Estimates, from a fitted model

Columns: ML-estimated Knoop hardness [GPa]; ML-estimated volume per atom [Å³ per atom]
Ti0.69W0.31C | 34 10.26
YbGa6 | 3.2 19.53
Ag-Ga compound Ag<sub>1.57</sub>Ga<sub>1.43</sub> | 2.1 17.11
lithium silicide Li<sub>4</sub>Si<sub>23</sub> | 8 18.27
tantalum vanadium carbide Ta<sub>0.6</sub>V<sub>0.4</sub>C | 33 10.35
W-V compound WV<sub>9</sub> | 4.0 14.02
Rh-Ni-Fe-Cr compound Rh<sub>0.004</sub>Ni<sub>0.396</sub>Fe<sub>0.4</sub>Cr<sub>0.2</sub> | 1.8 11.86
Cu1 Ge1 O7 P3 | 6.3 13.33